A fitted model's guesses for real and hypothetical materials.

formula; symmetry; functional; cohesion energy [eV per atom]
monoclinic ZnSiSbP; Cc; ML-r²SCAN+rVV10; 3.4
tetragonal SrZr6PbS2O2; I-4m2; ML-r²SCAN; 5.9